Estimates, from a fitted model

Columns: ML-estimated elastic constant C11 [GPa]; ML-estimated melting point [kelvin]; ML-estimated enthalpy of formation [eV/atom]; ML-estimated indentation hardness [GPa]
Ta0.11W0.89 506 3439 -0.07 6.5
In0.94Si0.06 52 412 -0.03 0.65
F2 6.3 78.0 -0.22 0.52
Sb6.2Mo3Te0.8 184 1469 -0.15 4.73
K2S2Te3Zn4 55 1189 -0.92 1.29
NaCaCl3 47.1 855 -2.49 0.55
Sn0.76V0.24 123 1002 -0.07 2.42
Ni2MnSe 129 1253 -0.35 2.34
Cs2Ni2Br3I3 28.0 949 -1.08 0.97
AgH 83 696 0.19 1.14
Ge0.99Zn0.01 111 958 0.00 6.6
KLi6SbO6 146 1420 -2.08 3.58
Ni2Mn0.9Ag0.1Ga 147 1366 -0.32 2.94
Ta3Si 336 2625 -0.35 13.3
Mg3Sn2Te5 64 1153 -0.70 1.35
Ba5Ta2Br2O9 109 1958 -3.15 3.60